Estimated by a model fitted to DFT

According to ML-estimated HSE06, a complex of a Ga_Si substitution and a molybdenum atom occupying a carbon site in 4H-SiC has a pair binding energy for a Fermi level at mid-gap of 1.51 eV.
According to ML-estimated HSE06, the 1NN complex of Sc substituting for Si with Fe occupying one Hf site in zircon-type HfSiO4 has a complex binding energy for total charge -3 of -0.51 eV.
At the estimated HSE06 level, the N_F-Zn_Ca complex in CaF2 (space group Fm-3m) (remark: shallow levels aren't counted) shows a E(-2/-4) − E_VBM of 9.16 eV.
At the surrogate HSE06 level, a complex of one Al atom in place of a host Hf atom and Sr substituting for Hf at nearest-neighbour separation in monoclinic HfO2 (space group P21/c) shows a binding energy evaluated at the host's own trapped hole's level of 0.6 eV.